Output of a DFT surrogate for real and hypothetical materials.

## InP4 in P2_1/c
ML-DFT-HSE06 results
predicted SOC-corrected band gap: 0.5 eV